Ca2In/c-BN(110); ML-r²SCAN with HSE06 band edges (remark: this method failed a lab check); electron barrier: 2.24 eV
LaOF in R-3m, Er on La's site, in the growth that favours it most; ML-r²SCAN with HSE06 band edges (remark: further charges may be stable); formation energy with Fermi level in mid gap: 0.33 eV
CsBa2US5 in Immm, #71; ML-r²SCAN+rVV10; mean electron effective mass: 4.9 electron masses
Bi(0001)/BaO-ended cubic perovskite-structured BaSnO3(001); ML-r²SCAN+rVV10 with HSE06 band edges; electron barrier: 0.43 eV
TiNb6Al2In3 in P4/mmm, #123; ML-DFT (r2SCAN); bulk modulus: 137 GPa
MgGe3Se4 in Pmn2_1, #31, for T = 300 K; ML-r²SCAN+rVV10; isotopically pure lattice thermal conductivity: 2.29 W/(m K)
hexagonal Hf5Ge3(10-10)/orthorhombic Ca2Ge(100), lattice match 2; ML-r²SCAN+rVV10 with HSE06 band edges (remark: this method failed a lab check); electron barrier: 0.18 eV
Sc4GeS3 in P4/mmm; ML-DFT (r2SCAN); resistivity at 300 K: 28.3 μΩ cm
MnFeNiSi in I-4m2, neutral Fe vacancy, Fe-rich; ML-DFT (r2SCAN); formation energy: 0.54 eV
InGaSb2 with a Hf2La2O7 overlayer; ML-r²SCAN with hybrid band edges (remark: a learned potential made the glass; this method failed a lab check); electron barrier: 3.02 eV
MoO2F2 in P21/c, (100) surface, from the bulk band edges; ML-hybrid DFT (HSE06); ionization potential: 10.26 eV
a-Al0.76Si0.24OxNy (N/(N+O) = 0.74); ML-r²SCAN+rVV10 (remark: a learned potential made the glass); Young's modulus: 222 GPa
HfO2–Mo3Pd interface; ML-DFT (r2SCAN) (remark: a learned potential made the glass); unrelaxed work of separation: 2.21 J/m²
C6H10GdCl3O11P2 in C2/c, #15; ML-r²SCAN+rVV10; hole mass: 11.4 m_e
SrGe/InAlAs2(110); ML-r²SCAN with HSE06 band edges (remark: this method failed a lab check); electron barrier: 0.29 eV
fcc Pt(111)/hexagonal NbN(10-11) interface; ML-r²SCAN+rVV10 (remark: this method failed a lab check); work of separation: 5.09 J/m²